amorphous SiO2/HfO2 gate stack with 75% Ge–25% Pb oxide dipole layer
functional: ML-r2SCAN
remark: a learned potential made the glass; this method failed a lab check; the HfO2 is largely crystalline
V_t shift: -0.412 V

amorphous SiO2/HfO2 gate stack with 75% Sn–25% Pr oxide dipole layer
functional: ML-r2SCAN
remark: a learned potential made the glass; this method failed a lab check; the HfO2 is largely crystalline
V_t shift: -0.182 V

amorphous SiO2/HfO2 gate stack with 50% Ti–50% V oxide dipole layer
functional: ML-r2SCAN
remark: a learned potential made the glass; this method failed a lab check; the HfO2 is largely crystalline
V_t shift: -0.208 V

amorphous SiO2/HfO2 with an oxide layer of 50% La and 50% Tl
functional: ML-r2SCAN
remark: a learned potential made the glass; this method failed a lab check; the HfO2 is largely crystalline
V_t shift: -0.916 V

amorphous SiO2/HfO2 gate stack with 75% Sm–25% Al oxide dipole layer
functional: ML-r2SCAN
remark: a learned potential made the glass; this method failed a lab check; the HfO2 is largely crystalline
V_t shift: -0.388 V

amorphous SiO2/HfO2 gate stack with 75% Mo–25% Na oxide dipole layer
functional: ML-r2SCAN
remark: a learned potential made the glass; this method failed a lab check; the HfO2 is largely crystalline
V_t shift: -0.757 V

amorphous SiO2/HfO2 with an oxide layer of B
functional: ML-r2SCAN
remark: a learned potential made the glass; this method failed a lab check; the HfO2 is largely crystalline
V_t shift: -0.140 V

amorphous SiO2/HfO2 gate stack with 75% Gd–25% Pr oxide dipole layer
functional: ML-r2SCAN
remark: a learned potential made the glass; this method failed a lab check; the HfO2 is largely crystalline
V_t shift: -0.496 V